Learned estimates of DFT results for real and hypothetical materials (not calculations).

* SrYLuTiO6 (space group F-43m): ML-HSE06 electronic contribution to the dielectric constant 4.4
* Pb(111) on YF3(111) (β-YF3 structure): ML-r2SCAN+rVV10 (remark: this method failed a lab check) work of interfacial separation per unit area 0.3 J/m^2
* intermetallic Y$_3$Mg$_3$Pd$_2$Ag (space group P$\bar{6}$2m): ML-r2SCAN predicted band gap 0.0 eV
* aluminum iron silicide (Al$_3$Fe$_2$Si$_3$) (space group Cmcm), pair of Fe_Si and Si_Fe antisite defects, charge: 0: ML-r2SCAN E$_f$ (close antisite pair) 1.9 eV
* La$_3$Ge$_2$Cl (space group C2/m), (20$\bar{3}$) facet: ML-r2SCAN+rVV10 work function 3.2 eV
* titanium bismuth niobium oxide glass (Ti$_{0.47}$Bi$_{0.32}$Nb$_{0.21}$O$_{1.945}$): ML-r2SCAN with HSE06's shift (remark: a learned potential made the glass; this method failed a lab check) predicted optical band gap (Tauc) 3.8 eV
* tetragonal K$_2$TeBr$_6$: ML-r2SCAN+rVV10 hole effective mass m$_h$* 1.8 m_0
* bilayer TaTiTe$_3$: ML-r2SCAN+rVV10 (remark: this method failed a lab check) separation work 0.35 J/m^2
* chromium vanadium oxide (CrV$_2$O$_6$) (space group P$\bar{1}$), (111) facet, from the bulk band edges: ML-HSE06 valence band maximum below the vacuum level 7.6 eV
* Tl$_2$MoBr$_2$Cl$_4$ (space group C2/m): ML-r2SCAN+U+rVV10 hole effective mass m$_h$* 1.9 m_0
* silicon tantalum hafnium oxide glass (Si$_{0.49}$Ta$_{0.47}$Hf$_{0.04}$O$_{2.235}$): ML-r2SCAN+rVV10 (remark: a learned potential made the glass) Young's modulus of elasticity 74 GPa
* Tl(0001) on Al2O3(0001) (corundum structure): ML-r2SCAN+rVV10 with HSE06 band edges electron barrier height 4.8 eV
* intermetallic VNi$_3$ (space group R$\bar{3}$m): ML-r2SCAN unscreened plasma frequency 3.1 eV
* PrCrO$_4$F (space group C2/m): ML-r2SCAN formation enthalpy -2.8 eV per atom
* Pd$_2$Si deposited on c-BN (001): ML-r2SCAN γ$_{int}$ 4.7 J/m^2
* In$_x$Ga$_{1-x}$P (x = 0.5)/In$_x$Al$_{1-x}$As (x = 0.125) interface on GaAs(001): ML-HSE06+SOC (remark: this method failed a lab check) valence band offset (In$_{0.5}$Ga$_{0.5}$P relative to In$_{0.125}$Al$_{0.875}$As) -0.1 eV